{"formula": "Ge2HfInPd", "sg": "I4mm", "xc": "ML-DFT (r2SCAN)", "CIE L*": 81.5}
{"formula": "Mg9ZrSc15Si2Rh5", "sg": "P4/nmm", "xc": "ML-DFT (r2SCAN)", "CIE L*": 77.9}
{"formula": "Sb2Sc6W", "sg": "P-62m", "xc": "ML-DFT (r2SCAN)", "CIE L*": 74.3}
{"formula": "Y3IrSn2Ga3", "sg": "P-3m1", "xc": "ML-DFT (r2SCAN)", "CIE L*": 76.0}
{"formula": "Ru3Sc2Zn", "sg": "P6_3/mmc", "xc": "ML-DFT (r2SCAN)", "CIE L*": 82.7}
{"formula": "Cu6Mg4NiSc8", "sg": "P31m", "xc": "ML-DFT (r2SCAN)", "CIE L*": 77.4}
{"formula": "Ga6RhSi2", "sg": "P-62m", "xc": "ML-DFT (r2SCAN)", "CIE L*": 87.0}
{"formula": "MnInAl2", "sg": "I4/mmm", "xc": "ML-DFT (r2SCAN)", "CIE L*": 84.6}
{"formula": "Ca3Pt7B2", "sg": "R-3m", "xc": "ML-DFT (r2SCAN)", "CIE L*": 81.2}
{"formula": "Hf2IrPt", "sg": "Cmcm", "xc": "ML-DFT (r2SCAN)", "CIE L*": 75.6}
{"formula": "GaScSn", "sg": "Cmcm", "xc": "ML-DFT (r2SCAN)", "CIE L*": 81.5}
{"formula": "Ba2Pd3Sn5", "sg": "Ibam", "xc": "ML-DFT (r2SCAN)", "CIE L*": 76.0}
{"formula": "La2Zn3Al4Si", "sg": "P-4m2", "xc": "ML-DFT (r2SCAN)", "CIE L*": 81.7}
{"formula": "Ca6In5Ni", "sg": "Immm", "xc": "ML-DFT (r2SCAN)", "CIE L*": 79.7}
{"formula": "AuScZnZr", "sg": "P4mm", "xc": "ML-DFT (r2SCAN)", "CIE L*": 77.0}
{"formula": "C3Ir4Mg", "sg": "Pmmm", "xc": "ML-DFT (r2SCAN)", "CIE L*": 73.7}